ordered Tm₂Se₀.₅S₂.₅ in Iba2
functional: ML-HSE06 hybrid DFT
remark: 4f levels left out
predicted band gap: 1.95 eV

Zn₂AgBS₄ in P4̄2₁m, boron-site beryllium (BeB), under the most favorable growth conditions for the defect
functional: ML-r²SCAN with HSE06 band edges
remark: further charges may be stable
energy of defect formation with the Fermi level at the gap centre: -0.30 eV

La2Sn5 on AlGaSb2(110)
functional: ML-r2SCAN meta-GGA
specific interfacial energy: 0.13 J/m^2

(100) TaK₂SbO₆ surface in Fm3̄m, from the bulk band edges
functional: ML-HSE06 hybrid DFT
IP: 5.92 eV

Be3Zn2Ag10Br20 in R-3
functional: ML-r²SCAN+rVV10
E_form: -0.68 eV atom⁻¹

Au₂Sr₆O in Fm3̄m, diffusion of interstitial strontium, path: the easiest
functional: ML-r²SCAN on a learned potential's paths
activation energy for migration: 0.23 eV

Na4Sc2P2Se9 in C2/m
functional: ML-r2SCAN meta-GGA
r2SCAN-BTE orientationally averaged lattice thermal conductivity at room temperature in the isotopically pure limit: 0.74 W/m·K

(130) Y₂Ba₂S₅ surface in Pbam, from the bulk band edges
functional: ML-r2SCAN meta-GGA
IP: 4.77 eV